silver (001) deposited on lithium tantalate (10$\bar{1}$0) / ML-r2SCAN+rVV10 with HSE06 band edges / Schottky barrier height for electrons 1.36 eV
cubic ruthenium ditelluride (111) on top of cubic pyrochlore calcium pyrotantalate (110) / ML-r2SCAN+rVV10 with HSE06 band edges / valence band offset of RuTe$_2$ with respect to Ca$_2$Ta$_2$O$_7$ 0.57 eV
Lu4Cu4Mn3FeSc4O20 in P1 / ML-r2SCAN+U / estimated band gap 1.04 eV
Zn$_3$YSi$_2$ in No. 74 / ML-r2SCAN / bulk resistivity at room temperature 24.9 uOhm cm
U2Fe3Ge in P63/mmc, (0001) surface / ML-r2SCAN / r2SCAN-calculated adsorption energy E$_{ads}$ for CO -2.11 eV
Ga$_4$Na$_5$P$_6$H$_3$O$_{25}$ in No. 1 / ML-r2SCAN / modulus of rigidity (G) 46.2 GPa
crystalline nickel mononitride gate on a-ZrO$_2$ / ML-r2SCAN (remark: a learned potential made the glass; this method failed a lab check) / EWF 4.33 eV
a-SiTe (atomic ratio Si:Te = 95:5) / ML-r2SCAN+rVV10 (remark: a learned potential made the glass) / Young's modulus 92 GPa
In$_3$YN$_4$ in No. 186 / ML-r2SCAN / low-frequency dielectric constant 12.3
BiCoO$_5$P in No. 2 / ML-r2SCAN+U / estimated band gap 3.53 eV
Sn$_2$Ni$_7$S$_{16}$O$_3$ in No. 31, at 300 K / ML-r2SCAN+rVV10 / isotope-pure lattice thermal conductivity (LTC) 2.85 W/m·K
Mg2Sb3(BF4)4F9 in P1 / ML-r2SCAN and r2SCAN+rVV10 / ion-clamped dielectric constant 2.23